formula; symmetry; method; optical permittivity ε_opt
La₆CdSiSnO₁₃; No. 8; ML-r2SCAN; 4.27